Surrogate-model predictions

Within ML-r²SCAN+rVV10, CrB4(101) on ZnO(11-20) (remark: this method failed a lab check: work of separation) is found to have an interfacial work of separation of 2.42 J/m^2.